Surrogate-model predictions

estimated r²SCAN+rVV10 run on ZrSi2(010) [Cmcm] on VFeSb(100) [F-43m] (remark: this method failed a lab check: work of separation) finished: separation work = 3.5 J/m2
estimated r²SCAN+rVV10 run on CaF2(111) [Fm-3m] on Sc2Si2O7(010) [C2/m] finished: separation work = 1.1 J/m2
estimated r²SCAN+rVV10 run on Re(0001)/B-terminated ScB2(11−21) (aluminium diboride type) stack (remark: this method has passed no lab check, and failed one on pairs that react) finished: ideal work of separation (W_sep) = 4.8 J/m2
estimated r²SCAN+rVV10 run on LaRu2(111) [Fd-3m] on TmOI(001) [P4/nmm] (remark: this method failed a lab check: work of separation) finished: separation work = 0.9 J/m2